Surrogate-model predictions for possibly hypothetical materials (not first-principles results)

ML-PBEsol gives hexagonal PdB (space group P-6m2, No. 187) a theoretical density of 9 g/cm3.

ML-r²SCAN gives rhombohedral Tl₂UTe₃S₁₂ (space group R-3m, No. 166) a theoretical density of 4.7 g/cm3.